Machine-learning estimates, not calculations

Q: What does surrogate r2SCAN+rVV10 give for Pd(111)/V-ended SrVO3(001) (remark: this method has passed no lab check, and failed one on pairs that react)?
A: The work of separation is 1.6 J/m^2.

Q: What does surrogate r2SCAN+rVV10 give for Fm-3m Cu(100) on R-3m KLaTe2(10-14) (remark: this method failed a lab check: work of separation)?
A: The work of separation is 1 J/m^2.

Q: What does surrogate r2SCAN+rVV10 give for Pm-3m YbIn(100) on Fm-3m BaF2(111) (remark: this method failed a lab check: work of separation)?
A: The work of separation is 0.8 J/m^2.

Task: estimate the surrogate r2SCAN+rVV10 result for hexagonal LaGa2(0001) grown on cubic NbIr3(111).
Answer: work of separation 3.8 J/m^2

Task: estimate the surrogate r2SCAN+rVV10 result for W(110) [Im-3m] grown on cubic SrMnO3(110) (remark: this method failed a lab check: work of separation).
Answer: work of separation 3 J/m^2

Task: estimate the surrogate r2SCAN+rVV10 result for Fm-3m Ir2P(100) on Fd-3m Ti2C(100).
Answer: work of separation 5.2 J/m^2

Q: What does surrogate r2SCAN+rVV10 give for trigonal CaIr2P2(10-10) grown on tetragonal CaWO4(112)?
A: The work of separation is 1.1 J/m^2.

Q: What does surrogate r2SCAN+rVV10 give for cubic ZrW2(110) grown on rhombohedral Ti5Al2C3(0001)?
A: The work of separation is 4.5 J/m^2.

Q: What does surrogate r2SCAN+rVV10 give for cubic AgSbF6(110) grown on cubic IrSb3(110)?
A: The work of separation is 0.7 J/m^2.

Q: What does surrogate r2SCAN+rVV10 give for tetragonal HfO2(100) grown on monoclinic SrBiO3(10-1)?
A: The work of separation is 2.1 J/m^2.

Task: estimate the surrogate r2SCAN+rVV10 result for cubic MgRh2O4(100) grown on cubic GaSb(100).
Answer: work of separation 2.9 J/m^2

Q: What does surrogate r2SCAN+rVV10 give for monoclinic MoTe2(001) grown on rhombohedral MoS2(0001) (remark: this method failed a lab check: work of separation)?
A: The work of separation is 0.3 J/m^2.

Task: estimate the surrogate r2SCAN+rVV10 result for cubic ZrN(100) grown on cubic V3Sb(100).
Answer: work of separation 2.9 J/m^2

Task: estimate the surrogate r2SCAN+rVV10 result for cubic Pb(100) grown on orthorhombic ScAlN2(100) [wurtzite (11-20)] (remark: this method failed a lab check: work of separation).
Answer: work of separation 0.9 J/m^2

Task: estimate the surrogate r2SCAN+rVV10 result for orthorhombic TiSi(110) grown on cubic Pb(100).
Answer: work of separation 1.4 J/m^2

Task: estimate the surrogate r2SCAN+rVV10 result for Ca(111) on Si-ended CoSi(111) (FeSi structure) (remark: this method has passed no lab check, and failed one on pairs that react).
Answer: work of separation 2.6 J/m^2

Q: What does surrogate r2SCAN+rVV10 give for Cmcm ScSi(111) on I4/mmm Pt2Si(101)?
A: The work of separation is 2.7 J/m^2.

Task: estimate the surrogate r2SCAN+rVV10 result for Sc(0001) on TaN-ended Ta2N(10−11) (ε-Fe2N structure) (remark: this method has passed no lab check, and failed one on pairs that react).
Answer: work of separation 3.5 J/m^2

Task: estimate the surrogate r2SCAN+rVV10 result for tetragonal NbRu(101) grown on cubic NaH(100) (remark: this method failed a lab check: work of separation).
Answer: work of separation 1.2 J/m^2

Task: estimate the surrogate r2SCAN+rVV10 result for V(110)/Ti-ended Ti3SiC2(0001) (remark: this method has passed no lab check, and failed one on pairs that react).
Answer: work of separation 4.4 J/m^2

Q: What does surrogate r2SCAN+rVV10 give for cubic LiGa(110) grown on orthorhombic RuSb2(110) (remark: this method failed a lab check: work of separation)?
A: The work of separation is 1.2 J/m^2.

Task: estimate the surrogate r2SCAN+rVV10 result for rhombohedral PdCoO2(0001) grown on cubic SrHg(100).
Answer: work of separation 4.6 J/m^2

Q: What does surrogate r2SCAN+rVV10 give for cubic Cu(100) grown on rhombohedral B6O(01-12) (remark: this method failed a lab check: work of separation)?
A: The work of separation is 2.9 J/m^2.

Q: What does surrogate r2SCAN+rVV10 give for hexagonal Ru(0001) grown on hexagonal Tm(10-11)?
A: The work of separation is 4.2 J/m^2.